Values estimated by a neural network for known or invented materials:

| formula | space group | system | theory | remark | trap level E_t − E_v (0/-1) [eV] |
|---|---|---|---|---|---|
| ordered Sr0.5Ca0.5P | P-62m, #189 | Si_P | ML-hybrid DFT (HSE06) | further charges may be stable | 0.59 |
| Ca2AuSb | Fm-3m, #225 | Ge_Sb | ML-r2SCAN+rVV10 with HSE06 band edges | further charges may be stable | 0.00 |
| Zn2InAlS5 | P31m | In vacancy | ML-hybrid DFT (HSE06) | further charges may be stable | 0.73 |
| InZn2AlS4 | I-42m | Pd on Zn's site | ML-hybrid DFT (HSE06) | further charges may be stable | 1.12 |
| BaZn(BO3)F | P-6 | K on Ba's site | ML-r2SCAN with HSE06 band edges | further charges may be stable | 1.17 |
| Sr2GeO3 | P-3, #147 | V_O | ML-hybrid DFT (HSE06) | further charges may be stable | 3.39 |
| K2Rh2NpS6 | C2/m, #12 | S_K | ML-DD-RSH-CAM | further charges may be stable | 1.44 |
| SrMg2MoN4 | Pmn2_1, #31 | Sr_N | ML-r2SCAN with HSE06 band edges | further charges may be stable | 3.06 |
| Mg2FCl3 | R-3m, #166 | Pm_Mg | ML-hybrid DFT (HSE06) | further charges may be stable; 4f levels left out | 7.08 |
| Zn2P2O7 (dizinc pyrophosphate) | C2/m, #12 | Ta_Zn | ML-r2SCAN with HSE06 band edges | further charges may be stable | 5.21 |
| KY3F10 | Fm-3m | V on Y's site | ML-r2SCAN with HSE06 band edges | further charges may be stable | 6.65 |
| ordered Mg0.5Cd0.5Te | Cm, #8 | Sb_Te | ML-r2SCAN+rVV10 with HSE06 band edges | further charges may be stable | 0.73 |
| CaGeN2 | Pna21 | N on Ge's site | ML-hybrid DFT (HSE06) | further charges may be stable | 2.53 |
| K4PbSi2Se6 | C2, #5 | V_K | ML-r2SCAN with HSE06 band edges | further charges may be stable | 0.51 |
| low-temperature Ru2Ge3 | - | Al_Ge | ML-hybrid DFT (HSE06) | further charges may be stable | 0.00 |
| MgInAsTe | R3m, #160 | V_Mg | ML-r2SCAN+rVV10 with HSE06 band edges | further charges may be stable | 0.38 |
| BiAl2As3 | I4122 | Cr on Al's site | ML-r2SCAN+rVV10 with HSE06 band edges | further charges may be stable | 0.63 |
| LaBO2Se | Cmc21 | Mg on La's site | ML-r2SCAN with HSE06 band edges | further charges may be stable | 0.58 |
| Y2O3 (yttrium sesquioxide) | C2/m, #12 | La_Y | ML-r2SCAN with HSE06 band edges | further charges may be stable | 5.43 |
| BiAgPdS3 | P212121 | Ag vacancy | ML-hybrid DFT (HSE06) | further charges may be stable | 0.02 |
| CaBPO5 | P3121 | Tl on Ca's site | ML-r2SCAN with HSE06 band edges | further charges may be stable | 2.73 |
| orthorhombic dicalcium stannide | - | Li_Ca | ML-hybrid DFT (HSE06) | further charges may be stable | 0.00 |
| CaBi2Te4 | R-3m, #166 | Te_Bi | ML-r2SCAN+rVV10 with HSE06 band edges | further charges may be stable | 0.74 |
| RaTi(GaO3)2 | R-3c, #167 | Ti_Ra | ML-hybrid DFT (HSE06) | further charges may be stable | 4.17 |